formula & space group & system & method & remark & result \\
\hline
Mg32CrV7O40 & P4/m & - & ML-r2SCAN+U & - & elastic shear modulus 125 GPa \\
C10H12N4O2SNi & P-1 & - & ML-r2SCAN+rVV10 & - & formation energy from the elements -0.14 eV per atom \\
A15 Mo3Ir & - & - & ML-PBEsol+SOC & - & bulk resistivity at room temperature 73 micro-ohm cm \\
Ca4Cd2Si3O12 & Pnma & - & ML-r2SCAN meta-GGA & - & mh 4.1 m_0 \\
Er4PdHg & F-43m & - & ML-r2SCAN+rVV10 & - & elastic shear modulus 30.6 GPa \\
Te2Se & P6_3mc & N-on-Se substitution, in the growth that favours it most & ML-r2SCAN+rVV10 with HSE06 band edges & further charges may be stable & formation energy with the Fermi level at midgap 3.35 eV \\
Bi2SiS5(011) slab & P2_1/c & - & ML-RPBE & - & ΔE_H (RPBE) 0.85 eV \\
interface of KSb0.5Ta0.5O3 with KTaO3, coherently strained to (001)-oriented CaZrO3 & - & - & an ML model of a dielectric-dependent hybrid+SOC & this method failed a lab check & CBO (second layer − the first layer) -0.83 eV \\
TbMg(100) [Pm-3m]/RbTmS2(0001) [R-3m] & - & - & ML-r2SCAN+rVV10 & this method failed a lab check & interface separation energy 0.17 J m⁻² \\
PdF & Pnma & - & ML-r2SCAN+rVV10 & without LO-TO splitting & highest phonon wavenumber at q = 0 (without LO–TO splitting) 436 cm⁻¹ \\
AcIn3 & Pm-3m & - & ML-r2SCAN meta-GGA & - & intraband plasma frequency 6.03 eV \\
YZn6Ge8Pd3Rh3 & P4/mmm & - & ML-r2SCAN meta-GGA & - & bulk modulus 125 GPa \\
Sr3Te2Se & Immm & - & ML-r2SCAN+rVV10 & without LO-TO splitting & highest phonon wavenumber at q = 0 (without LO–TO splitting) 150 cm⁻¹ \\
Sn5Te4 & I4/m & Te–Sn antisite pair, charge: 0 & ML-r2SCAN meta-GGA & - & energy cost of swapping two nearby atoms 1.12 eV \\
Rh(111) on BaWO4(101) (scheelite structure) & - & - & ML-r2SCAN+rVV10 with HSE06 band edges & - & Schottky barrier Φn 2.74 eV \\
amorphous As61Y39 oxynitride with 27% N & - & - & ML-r2SCAN meta-GGA & a learned potential made the glass & predicted Eg (with band tails) 2.89 eV \\